All values below are estimates from a machine-learned model of what the named method would give, not calculations or measurements. Some random noise has been added.

For one Ag atom in an interstitial position and substitutional Cd on the Ge site on neighbouring sites in Ge, the ML-predicted HSE06 pair dissociation energy (energy needed to split the neutral pair into isolated neutral defects) is 1.28 eV.
For reference, the ML-predicted HSE06 pairing energy (isolated neutral defects minus neutral pair, positive if bound) for the first-neighbour pair formed by B occupying one Si site and Ga substituting for Ge in SiGe, ordered as zinc blende (the real alloy is random) is 0.0 eV.
Applied to the first-neighbour pair formed by substitutional Mo on the Si site and Pd at a site normally held by Si in silicon, ML-predicted HSE06 gives the pair binding strength (energy by which the neutral pair lies below its separate neutral constituents) as 0.46 eV.
In the ML-predicted HSE06 description of the vacancy-centred Sn3V cluster in Si with interstitial Mo attached, the interstitial trapping energy (energy before capture minus energy after, neutral charge states throughout) is 1.91 eV.
The short answer is that the ML-predicted HSE06 defect-defect binding energy for the first-neighbour pair formed by interstitial Fe and the Na-on-Ge substitution in SiGe (remark: all defects neutral) is about 2.74 eV.
For the total cluster binding energy for a complex of one vacancy and four B on adjoining lattice sites in silicon (remark: all defects neutral), the ML-predicted HSE06 value is about 2.4 eV.
The binding energy (separated minus paired, all defects neutral) obtained with ML-predicted HSE06 for the nearest-neighbour pair of substitutional Ti on the Si site and Al at an interstitial site in silicon is 1.77 eV.
In the ML-predicted HSE06 description of the Ba-on-Si substitution immediately neighbouring an interstitial N atom in SiGe (F-43m), the association energy (energy released on pairing, with all species neutral) is 1.9 eV.
Estimated cluster binding energy (isolated neutral vacancy and dopants minus the neutral cluster) for a monovacancy with three Te and one Sn substituted in its first shell in germanium (ML-predicted HSE06): 7.1 eV.
ML-predicted HSE06 predicts the pairing energy (isolated neutral defects minus neutral pair, positive if bound) for Sr on a host lattice site and Ti at an interstitial site in adjacent positions in the Si lattice to be 2.8 eV.
Estimated pair binding energy for one Zn atom in an interstitial position in the first coordination shell of Sc at a site normally held by Si in SiGe (remark: all defects neutral) (ML-predicted HSE06): 3.35 eV.
